YScGaGe (Amm2) / ML-r²SCAN / plasma frequency ωp: 3.21 eV
FeCo₂B₃ (Cmcm, #63) / ML-r²SCAN / plasma frequency ωp: 2.91 eV
Ti₃Cu₇As₄ (C2/m, #12) / ML-r²SCAN / plasma frequency ωp: 2.26 eV
ScZrAuZn (Pmm2) / ML-r²SCAN / plasma frequency ωp: 3.24 eV
Ba2AuZn (Amm2) / ML-r²SCAN / plasma frequency ωp: 3.29 eV
Sc3Pt8Au10 (P21/m) / ML-r²SCAN / plasma frequency ωp: 3.77 eV
Eu₂AgSi₃ (R3̄, #148) / ML-r²SCAN / plasma frequency ωp: 1.74 eV
In₇Ag₇Pd₇S₂₂ (I4₁/amd, #141) / ML-r²SCAN / plasma frequency ωp: 1.03 eV